Approximate values from a learned model for possibly hypothetical materials (not first-principles results).

[ML-r2SCAN+rVV10] SrBr2 (strontium dibromide) (Pnma): F_vib(200 K) = -20.2 meV/atom
[ML-r2SCAN meta-GGA] SrMn3Ga6Co6Au4 (I4/mmm): magnitude of the spin polarization at the Fermi level = 3.9 %
[ML-r2SCAN+rVV10 shifted to the HSE06 gap] Sm3Tl36BiTe24 (I4/m): birefringence value (Δn) at λ = 589 nm = 0.29
[ML-r2SCAN+rVV10] Hg4Se3Te (Pnna), for T = 300 K: Γ_4ph as a percentage of Γ_total for heat-carrying phonons = 38.1
[ML-r2SCAN meta-GGA] TaNbSbC (R3m): wavelength of the dip in R(λ) = 445 nm
[ML-r2SCAN meta-GGA] SrMg2InSn (I4mm): ρλ along the worst axis = 77 ×10⁻¹⁶ Ω m²
[ML-r2SCAN+U shifted to the HSE06 gap] YCuMnO4 (P2/m): long-wavelength refractive index = 2.27
[ML-r2SCAN meta-GGA] K2CuCl2F2 (Cmce): estimated band gap volume deformation potential = 1.71 eV
[ML-r2SCAN meta-GGA] Ca3As2 (tricalcium diarsenide) (Ia-3): index of refraction (n) = 2.43
[ML-r2SCAN+rVV10] Ca(001) on MoN(10−10) (δ-MoN structure) (remark: this method failed a lab check): work of adhesion (limited to the metal's work of cohesion) = 1.09 J/m^2
[ML-r2SCAN and HSE06] CuGaF6 (R-3): total infrared intensity = 2612 km/mol
[ML-r2SCAN+rVV10] Fr2LiAcI6 (Fm-3m): hole density-of-states effective mass = 5.4 m_e
[ML-r2SCAN+SOC] C14H13TcO3Se (P-1): spin-orbit-induced spin splitting in the conduction band = 0.0 meV
[ML-r2SCAN meta-GGA] Pu2AlSi2 (Immm): speed of longitudinal sound waves = 4.17 km s⁻¹
[ML-r2SCAN shifted to the HSE06 gap] SnGe8S12 (P312): birefringence value (Δn) at λ = 589 nm = 0.152
[ML-r2SCAN meta-GGA] amorphous CrWMoSb (atomic ratio Cr:W:Mo:Sb = 47:32:5:16) (remark: a learned potential made the glass): average coordination number = 11.6